Machine-learning estimates, not calculations

When a vacancy of Ti next to a vacancy of Ti in anatase TiO2 [I41/amd] is calculated with ML-estimated DFT-HSE06 (remark: shallow levels aren't counted), the (4-/8-) level relative to the valence band maximum is 2.24 eV.
We ran surrogate DFT-HSE06 on the tin–niobium complex (Sn_Ga–Nb_Ga) in GaP (remark: shallow levels aren't counted) and found that its (+/0) level relative to the valence band maximum is 1.83 eV.
We ran ML-DFT-HSE06 on the manganese–vacancy complex (Mn_i–V_C) in C [Fd-3m] (remark: shallow levels aren't counted) and found that its (+/0) level relative to the valence band maximum is 1.97 eV.
When the zinc–tungsten complex (Zn_Hf–W_Hf) in ordered Hf0.5Zr0.5O2 [Pc] (ordered mixed crystal) is calculated with ML-DFT-HSE06 (remark: shallow levels aren't counted), the (-/2-) level relative to the valence band maximum is 3.87 eV.